Q: What does ML-r2SCAN+rVV10 with HSE06 band edges give for the cubic Rb2PbCl6(110)/rhombohedral RbTmO2(0001) heterointerface (remark: 4f levels left out)?
A: The Ev(Rb2PbCl6) - Ev(RbTmO2) is -1.64 eV.